Surrogate-model predictions

CrB-type TaB(001)/cubic BaSe(100) interface by estimated r2SCAN+rVV10 (remark: this method failed a lab check: work of separation) -> work of separation 0.89 J/m²
Ir(001)–V-terminated V3Si(001) interface by estimated r2SCAN+rVV10 (remark: this method has passed no lab check, and failed one on pairs that react) -> work of separation 5.9 J/m²
rock-salt InTe(100)/413 MAX phase AlTi4N3(0001) interface by estimated r2SCAN+rVV10 -> work of separation 2.71 J/m²
cubic RhSi(100)/cubic Li2Te(110) interface by estimated r2SCAN+rVV10 (remark: this method failed a lab check: work of separation) -> work of separation 0.84 J/m²
double perovskite Ca3WO6(10-1)/β-Ba2TiO4(001) interface by estimated r2SCAN+rVV10 -> work of separation 1.34 J/m²
cubic YB6(110)/cubic TmMg(100) interface by estimated r2SCAN+rVV10 -> work of separation 3.52 J/m²
Pm-3m ScRh3(100) on Fm-3m Cs2TeBr6(100) by estimated r2SCAN+rVV10 (remark: this method failed a lab check: work of separation) -> work of separation 0.54 J/m²
trigonal SnSe2(0001)/monoclinic PbTi3O7(001) interface by estimated r2SCAN+rVV10 -> work of separation 0.39 J/m²
trigonal Co2AlSi2(0001)/cubic AuZn(111) interface by estimated r2SCAN+rVV10 -> work of separation 2.28 J/m²
tetragonal Zr2Ni(101)/SnSe(010) (Cmcm) interface by estimated r2SCAN+rVV10 (remark: this method failed a lab check: work of separation) -> work of separation 2.1 J/m²
cubic YSe(100)/orthorhombic Ti6Ge5(010) interface by estimated r2SCAN+rVV10 -> work of separation 1.69 J/m²
cubic VH2(110)/zinc-blende BeTe(110) interface by estimated r2SCAN+rVV10 (remark: this method failed a lab check: work of separation) -> work of separation 1.2 J/m²